Estimates from a network trained on simulations.

We ran ML-r²SCAN on orthorhombic Ca5Pd6Au (space group Immm) and found that its ε″ (interband, 1 eV) is 33.5.

When rhombohedral Ca4IrCu3 (space group R-3m) is calculated with ML-r²SCAN, the ε″ (interband, 1 eV) is 26.7.

When cubic KZr5Cu6IO11 (space group Fm-3m) is calculated with ML-r²SCAN, the ε″ (interband, 1 eV) is 5.25.

We ran ML-r²SCAN on cubic Ni13Ge3MoTe16 (space group P-43n) and found that its ε″ (interband, 1 eV) is 22.6.

We ran ML-r²SCAN on orthorhombic RhPtZn4 (space group Amm2) and found that its ε″ (interband, 1 eV) is 28.4.

When trigonal Ba6Sr3LiMg2Zn6 (space group P-3m1) is calculated with ML-r²SCAN, the ε″ (interband, 1 eV) is 30.4.

We ran ML-r²SCAN on orthorhombic MgAg2Si6 (space group Immm) and found that its ε″ (interband, 1 eV) is 12.5.

When tetragonal Zr2TiZn5 (space group I4/mmm) is calculated with ML-r²SCAN, the ε″ (interband, 1 eV) is 36.8.

When orthorhombic NbRhCu (space group Pnma) is calculated with ML-r²SCAN, the ε″ (interband, 1 eV) is 34.9.

We ran ML-r²SCAN on Sr2NbIr4Sn3 (space group P-4m2) and found that its ε″ (interband, 1 eV) is 27.1.

We ran ML-r²SCAN on hexagonal Mg2Pd3Al (space group P6_3/mmc) and found that its ε″ (interband, 1 eV) is 38.2.

We ran ML-r²SCAN on tetragonal Hf2ZrZn (space group P4/mmm) and found that its ε″ (interband, 1 eV) is 38.4.

We ran ML-r²SCAN on cubic PdGaGe (space group F-43m) and found that its ε″ (interband, 1 eV) is 18.5.

We ran ML-r²SCAN on rhombohedral Mn3Ni7Al2 (space group R-3m) and found that its ε″ (interband, 1 eV) is 32.1.

We ran ML-r²SCAN on orthorhombic Ni5RhAl6 (space group Cmmm) and found that its ε″ (interband, 1 eV) is 9.6.

When tetragonal Zr3Ni4 (space group I4/mmm) is calculated with ML-r²SCAN, the ε″ (interband, 1 eV) is 27.8.

When orthorhombic La2Ag3Ga (space group Pmm2) is calculated with ML-r²SCAN, the ε″ (interband, 1 eV) is 41.0.

When monoclinic Co3AuSn6 (space group C2) is calculated with ML-r²SCAN, the ε″ (interband, 1 eV) is 30.3.

We ran ML-r²SCAN on Sc9Si5 (space group R-3c) and found that its ε″ (interband, 1 eV) is 23.1.

When cubic Fe4Se (space group Pm-3m) is calculated with ML-r²SCAN, the ε″ (interband, 1 eV) is 31.9.

We ran ML-r²SCAN on monoclinic Y3MgSc6Nb2Co24 (space group C2/m) and found that its ε″ (interband, 1 eV) is 46.0.

We ran ML-r²SCAN on CuAlON (space group P4/nmm) and found that its ε″ (interband, 1 eV) is 3.96.

We ran ML-r²SCAN on orthorhombic Ta2FeAu (space group Cmmm) and found that its ε″ (interband, 1 eV) is 46.9.

When hexagonal CaAlGa (space group P-6m2) is calculated with ML-r²SCAN, the ε″ (interband, 1 eV) is 11.8.

When orthorhombic SrAg2Ga2 (space group Cmmm) is calculated with ML-r²SCAN, the ε″ (interband, 1 eV) is 23.2.

We ran ML-r²SCAN on YIr4Fe2 (space group P42/mnm) and found that its ε″ (interband, 1 eV) is 46.9.

When InPdAl (space group Imma) is calculated with ML-r²SCAN, the ε″ (interband, 1 eV) is 36.2.

When orthorhombic SrLa2Se3 (space group Immm) is calculated with ML-r2SCAN+rVV10, the ε″ (interband, 1 eV) is 2.77.

We ran ML-r²SCAN on hexagonal Sc3CuSn3Si2 (space group P-62m) and found that its ε″ (interband, 1 eV) is 39.4.

We ran ML-r2SCAN+rVV10 on rhombohedral AlSi2Bi (space group R3m) and found that its ε″ (interband, 1 eV) is 5.15.

When tetragonal Ni9Ga3N (space group P4/mmm) is calculated with ML-r²SCAN, the ε″ (interband, 1 eV) is 55.2.

When La3Co5 (space group Cmcm) is calculated with ML-r²SCAN, the ε″ (interband, 1 eV) is 37.0.